Sb$_2$AsS$_2$ in bilayer form; ML-r2SCAN+rVV10 (remark: this method failed a lab check); work of separation 0.388 J m⁻²
BaNbO$_3$(111)/hexagonal GaN(10$\bar{1}$0) interface; ML-r2SCAN+rVV10 with HSE06 band edges (remark: this method failed a lab check); electron Schottky barrier 0.85 eV
ZrRh$_3$ on AlSb(001); ML-r2SCAN; specific interface energy γ$_i$ 0.01 J m⁻²
bilayer Hf2Te5; ML-r2SCAN+rVV10 (remark: this method failed a lab check); work of separation 0.351 J m⁻²